Machine-learning estimates, not calculations

Fm-3m HoTe(100) on I4/mmm TiH2(101) by ML-estimated r²SCAN+rVV10 → work of separation 1.1 J/m²